# Values estimated by a neural network for materials that may not exist (not simulated directly)

ML-r²SCAN+rVV10 predicts that a bilayer of Mn₂Te₃ (remark: this method failed a lab check) has a separation work of 0.468 J/m². ML-r²SCAN+U+rVV10 gives Lu₂SnPtSe₆ (lutetium tin platinum selenide) (P2₁/c) a G of 26.3 GPa. ML-r2SCAN predicts that BaPbAl₄O₈ (barium lead aluminum oxide) (P6̄2m) has an ion-clamped dielectric constant of 3.25. ML-r²SCAN+rVV10 gives the Fm3̄m ScN(100)/Fm3̄m LaBi(100) interface (remark: this method failed a lab check) an interface separation energy of 0.80 J/m².